ML estimates for real and hypothetical materials (not calculations).

compound, method, specific interfacial energy [J/m^2]
IrGa/H-terminated diamond (111), ML-r2SCAN, -0.03
ScPd3/BAs (001), ML-r2SCAN, 0.58